Machine-learning estimates, not calculations

According to surrogate HSE06, a complex of Mo in place of one Ga atom and substitutional Si on the Ga sublattice in β-Ga2O3 has a pair binding energy at total charge +2 of -0.33 eV.
At the ML-HSE06 level, C on the As site paired with a As vacancy with charge 0 in GaAs (zinc-blende) shows an energy barrier for diffusion (excluding formation) of 2.65 eV.
At the ML-HSE06 level, a nearest-neighbor pair of a F_i interstitial and a Ga_Ce substitution in ceria (CeO2) (space group Fm-3m) shows a charge-neutral pair binding energy of 1.29 eV.
At the surrogate HSE06 level, Y_Ti with a neighbouring V_Ti in the -5 charge state in anatase TiO2 shows a kinetic barrier to long-range diffusion of 2.28 eV.
According to ML-estimated HSE06, a complex of In substituting for Ge and Al on the Ge sublattice at nearest-neighbour separation in diamond-cubic Ge (space group Fd-3m) has a binding energy of the neutral pair of -0.12 eV.
According to ML-predicted HSE06, the Co_i-H_i pair in diamond has a charge-conserving binding energy for Co_i(+1) + H_i(0) → Co_i–H_i(+1) of 0.78 eV.
At the estimated HSE06 level, a complex of Fe at an Al site and Ga in place of one Al atom in 2H-AlN (remark: shallow levels aren't counted) shows a distance of the 0/-1 level below the conduction band of 2.21 eV.
At the estimated r2SCAN level, P(i)^+3 in InGaZnO4 (space group P2/m) (ordered crystalline) shows an energy barrier for diffusion (excluding formation) of 1.69 eV.